Calculated results with some random noise added

Crystal	Space group	Case	Functional	Remark	Result
hexagonal GaN	-	Fe_Ga substitutional defect adjacent to a single F interstitial	approximate HSE06	Fe_Ga–F_i(+1) can rearrange into a lower defect; Fe_Ga–F_i can rearrange into a lower defect	transition level below conduction band (+1/0) 3.03 eV
monoclinic HfO2	P21/c	S_O-Ta_Hf complex	approximate HSE06	a level of S_O–Ta_Hf may be missing	distance of the +3/+1 level below the conduction band 4.28 eV
α-Al2O3	-	substitutional C on the O sublattice next to a Zr_Al substitution	approximate HSE06	C_O–Zr_Al(+4) may not be converged; the host may rearrange around C_O–Zr_Al(+4)	charge transition level (+4/+3) below the conduction band minimum 5.76 eV
α-quartz SiO2	-	first-neighbour pair formed by P on the Si sublattice and the O vacancy	approximate HSE06	the host may rearrange around P_Si–v_O(+2)	CBM-referenced depth of ε(+2/+1) 6.23 eV
crystalline InGaZnO4, with Ga and Zn ordered in rows	-	In vacancy next to a missing O atom	approximate HSE06	the host may rearrange around v_In–v_O(+2); a lower state of v_In–v_O(+2) may be missing	E_C − ε(+2/0) 2.18 eV